Machine-learning estimates for known or invented materials (not calculations)

Calculations on the (0001) surface of Sr2Pb3Si3O11 (space group P-6) (from the bulk band edges) with ML-r2SCAN yield an ionization potential of 4.9 eV.
Calculations on the (103) surface of LiCa9In2NiPb3S16 (space group I-42m) (from the bulk band edges) with ML-r2SCAN yield an ionization potential of 4.3 eV.
Calculations on the (001) surface of CrH16C8Pt2I2 (space group P-1) (from the bulk band edges) with ML-r2SCAN+rVV10 yield an ionization potential of 3.7 eV.
With ML-r2SCAN+rVV10, we obtain for the (010) monoclinic Cd2ZnBeS4 surface (space group Pc) (from the bulk band edges) an ionization potential of 6.4 eV.
Calculations on the (10-11) Fe2P-type ZrO2 surface (from the bulk band edges) with ML-r2SCAN yield an ionization potential of 7.1 eV.
Calculations on the (111) tetragonal HfS3 surface (space group P4_2/mcm) (from the bulk band edges) with ML-r2SCAN+rVV10 yield an ionization potential of 5.7 eV.
With ML-HSE06, we obtain for the (111) monoclinic Sr5CuO6 surface (space group C2/m) (from the bulk band edges) an ionization potential of 4.0 eV.
With ML-r2SCAN, we obtain for the (010) surface of RaCaTi2O6 (space group P2221) (from the bulk band edges) an ionization potential of 5.6 eV.
Calculations on the (10-1) surface of Ba3ZnW2O9 (space group C2) (from the bulk band edges) with ML-HSE06 yield an ionization potential of 3.5 eV.
With ML-r2SCAN, we obtain for the (110) orthorhombic Hf2WO4(TaO4)2 surface (space group Pbcn) (from the bulk band edges) an ionization potential of 9.0 eV.
With ML-HSE06, we obtain for the (10-10) hexagonal La(CO3)F surface (space group P-62m) (from the bulk band edges) an ionization potential of 7.3 eV.
With ML-HSE06, we obtain for the (011) orthorhombic BaCu3(PO4)3 surface (space group Imma) (from the bulk band edges) an ionization potential of 8.0 eV.
Calculations on the (0001) surface of Li8GeO6 (space group R-3) (from the bulk band edges) with ML-r2SCAN yield an ionization potential of 4.2 eV.
Calculations on the (110) surface of KNa7Mn2O6 (space group C2/m) (from the bulk band edges) with ML-HSE06 yield an ionization potential of 2.5 eV.
Calculations on the (100) surface of Mg2Cd3SeTe4 (space group I-4m2) (from the bulk band edges) with ML-HSE06 yield an ionization potential of 6.0 eV.
Calculations on the (312) tetragonal MgCoO2 surface (space group P4/mmm) (from the bulk band edges) with ML-HSE06 yield an ionization potential of 5.3 eV.
Calculations on the (01-12) rhombohedral MgCrBr6 surface (space group R-3) (from the bulk band edges) with ML-HSE06 yield an ionization potential of 7.6 eV.
With ML-r2SCAN+U+rVV10, we obtain for the (101) orthorhombic VOBr surface (space group Pmmn) (from the bulk band edges) an ionization potential of 6.1 eV.
With ML-r2SCAN, we obtain for the (011) monoclinic CuW2IrO6 surface (space group C2/c) (from the bulk band edges) an ionization potential of 5.3 eV.
With ML-HSE06, we obtain for the (110) monoclinic HfPN3 surface (space group C2/c) (from the bulk band edges) an ionization potential of 6.8 eV.
Calculations on the (11-1) surface of Cs3TeO4 (space group C2/c) (from the bulk band edges) with ML-r2SCAN yield an ionization potential of 2.8 eV.
With ML-HSE06, we obtain for the (130) orthorhombic Pb2In2S5 surface (space group Cmcm) (from the bulk band edges) an ionization potential of 5.5 eV.
Calculations on the (11-20) rhombohedral CsSbF6 surface (space group R-3) (from the bulk band edges) with ML-r2SCAN yield an ionization potential of 10.2 eV.
With ML-HSE06, we obtain for the (010) triclinic MgS2O7 surface (space group P-1) (from the bulk band edges) an ionization potential of 10.5 eV.
With ML-HSE06, we obtain for the (0001) surface of SrHf4(PaO4)6 (space group R-3) (from the bulk band edges) an ionization potential of 7.0 eV.
With ML-r2SCAN+rVV10, we obtain for the (20-1) monoclinic Ba2Sb2O2Se3 surface (space group C2/m) (from the bulk band edges) an ionization potential of 4.4 eV.
With ML-r2SCAN+rVV10, we obtain for the (111) orthorhombic KI surface (space group Cmcm) (from the bulk band edges) an ionization potential of 5.9 eV.
Calculations on the (110) orthorhombic In2Al4AsP5 surface (space group Imma) (from the bulk band edges) with ML-HSE06 yield an ionization potential of 5.8 eV.
Calculations on the (101) surface of GeSb2S4 (space group Pbam) (from the bulk band edges) with ML-HSE06 yield an ionization potential of 5.4 eV.
Calculations on the (102) surface of NaCo7F16 (space group P43212) (from the bulk band edges) with ML-HSE06 yield an ionization potential of 7.9 eV.
Calculations on the (01-12) rhombohedral Ra4TiO6 surface (space group R-3c) (from the bulk band edges) with ML-HSE06 yield an ionization potential of 2.8 eV.
Calculations on the (010) surface of CrPS4 (space group P-1) (from the bulk band edges) with ML-HSE06 yield an ionization potential of 6.7 eV.